Formula, Theory, Remark, Energy of formation from the elements [eV per atom]
amorphous Zn0.75Ge0.21Ga0.04O1.23, ML-r²SCAN+rVV10, a learned potential made the glass, -1.64
amorphous In0.56Si0.44O1.72, ML-r²SCAN+rVV10, a learned potential made the glass, -2.33
"amorphous hafnium aluminum zirconium oxynitride (Al/(Hf+Al+Zr) = 0.41, Zr/(Hf+Al+Zr) = 0.1, N/(N+O) = 0.46)", ML-r²SCAN+rVV10, a learned potential made the glass, -2.57
amorphous Ni0.57H0.36Ge0.07 (2.459 g/cc), ML-r²SCAN+rVV10, a learned potential made the glass, 0.13
amorphous Hf0.66Sr0.27Si0.07O1.73, ML-r²SCAN+rVV10, a learned potential made the glass, -3.60
amorphous S0.75Sb0.15Ge0.1, ML-r²SCAN+rVV10, a learned potential made the glass, -0.11
amorphous Hf0.55In0.45O1.78, ML-r²SCAN+rVV10, a learned potential made the glass, -2.92
"amorphous B-C-Si (37 at.% C and 22 at.% Si, balance B, 2.112 g/cc)", ML-r²SCAN+rVV10, a learned potential made the glass, 0.35